These calculated values have been blurred a little, so none is exact

Formula; System; Theory; Remark; Binding energy (positive if they attract) (Fermi level at the host's own trapped hole's level) [eV]
polar orthorhombic HfO2; Si substituting for Hf paired with interstitial O at nearest-neighbour distance; approximate HSE06; the host may rearrange around O_i(+2); 0.66